ML-r2SCAN gives monoclinic S<sub>3</sub>PdAu (P2/m) an imaginary part of the interband dielectric function at 1 eV of 13.9. ML-r2SCAN predicts that rhombohedral Hf<sub>2</sub>OP (R-3m) has an imaginary part of the interband dielectric function at 1 eV of 26.9. ML-r2SCAN gives MoSc2 (Cmcm) an imaginary part of the interband dielectric function at 1 eV of 35.0. ML-r2SCAN gives tetragonal ThIr<sub>2</sub>Si<sub>2</sub> (I4/mmm) an imaginary part of the interband dielectric function at 1 eV of 22.5. ML-r2SCAN gives tetragonal WOs<sub>8</sub> (I4/mmm) an imaginary part of the interband dielectric function at 1 eV of 46.3. ML-r2SCAN gives monoclinic Y<sub>2</sub>Mn<sub>2</sub>Ge<sub>2</sub>C (C2/m) an imaginary part of the interband dielectric function at 1 eV of 23.4. ML-r2SCAN predicts that tetragonal CaPdPtSn<sub>2</sub> (I-4m2) has an imaginary part of the interband dielectric function at 1 eV of 21.5. ML-r2SCAN predicts that Mg2Zn2Ga2IrPt (Cmcm) has an imaginary part of the interband dielectric function at 1 eV of 35.7.